Within ML-r2SCAN, a neutral Na vacancy defect in Na4Al3Ge3O12(OH) [Cm] (Na-rich growth conditions) is found to have an E_form of 5.13 eV. Within ML-r2SCAN, a neutral Cu vacancy defect in TiCu2Ru [Immm] (Cu-rich growth conditions) is found to have an E_form of 1.33 eV. Within ML-r2SCAN, a neutral Re vacancy defect in Ca2YRe12Ni6 [Cm] (Re-rich growth conditions) is found to have an E_form of 2.11 eV. A neutral Zr vacancy defect in ZrTe (zirconium monotelluride) [C2/m] (Zr-rich growth conditions) was studied in ML-r2SCAN, where its E_form equals 0.98 eV.